Compound  Space group  Theory  Remark  Predicted bandgap energy [eV]
tetragonal LiAcSbH  No. 121  ML-hybrid DFT (HSE06)  -  1.23
monoclinic AgRbGa2Hf4O12  No. 11  ML-hybrid DFT (HSE06)  -  4.29
triclinic C15H9F9Sn  No. 2  ML-DD-r2SCANH  -  6.13
monoclinic terbium pyrogermanate (Tb2Ge2O7)  No. 12  ML-hybrid DFT (HSE06)  4f levels left out  5.86
trigonal AgSbTeSe  No. 156  ML-hybrid DFT (HSE06)  -  0.85
C14H19NO4S  P21  ML-hybrid DFT (HSE06)  -  5.14
rhombohedral SrCuPS4  No. 146  ML-hybrid DFT (HSE06)  -  3.19
triclinic Rb6Ti5SnOCl2F32  No. 1  ML-hybrid DFT (HSE06)  -  4.40
orthorhombic TlSiAg3Se6  No. 71  ML-hybrid DFT (HSE06)  -  0.00
monoclinic Ca2PtInO6  No. 14  ML-hybrid DFT (HSE06)  -  0.24
hexagonal Cs2SeGe3O9  No. 176  ML-hybrid DFT (HSE06)  -  4.69
tetragonal MgHgSn2P4  No. 82  ML-hybrid DFT (HSE06)  -  1.33
monoclinic Tl2V6O9  No. 12  ML-hybrid DFT (HSE06)  -  1.11
triclinic C2H6K3O8P  No. 2  ML-hybrid DFT (HSE06)  -  6.76
rhombohedral magnesium titanate (MgTiO3)  No. 148  ML-GW (G0W0@r2SCAN)  -  5.93
NiV2O4  Imm2  ML-hybrid DFT (HSE06)  -  2.27
Si3S2O10  P21/c  ML-hybrid DFT (HSE06)  -  6.70
triclinic C20H22N2CrO10Mo2  No. 2  ML-hybrid DFT (HSE06)  -  3.09
monoclinic Na2In2TeS6  No. 12  ML-hybrid DFT (HSE06)  -  2.29
orthorhombic YSc2IrO8  No. 65  ML-hybrid DFT (HSE06)  -  1.08
monoclinic BiZnVO5  No. 14  ML-hybrid DFT (HSE06)  -  4.27
Ca4NpTiO8  Fmmm  ML-hybrid DFT (HSE06)  -  2.94
ScTa3O9  C2/c  ML-G0W0 with spin-orbit coupling  -  6.53
NaLiPoBr4  Imma  ML-hybrid DFT (HSE06)  -  2.59
monoclinic cobalt tetraphosphide (CoP4)  No. 14  ML-hybrid DFT (HSE06)  -  0.00
hambergite (Be2(BO3)(OH))  -  ML-GW (G0W0@r2SCAN)  -  9.84
tetragonal Ba2OTe  No. 129  ML-DD-RSH-CAM with spin-orbit coupling  -  3.11
Sc7AsS5  P63/mmc  ML-hybrid DFT (HSE06)  -  0.00
triclinic LiHf5Te10  No. 2  ML-hybrid DFT (HSE06)  -  0.00
MgCeF5  C2/c  ML-hybrid DFT (HSE06)  -  4.80
monoclinic C6H13FO5  No. 4  ML-hybrid DFT (HSE06)  -  7.34
monoclinic AgC2N5  No. 14  ML-hybrid DFT (HSE06)  -  4.25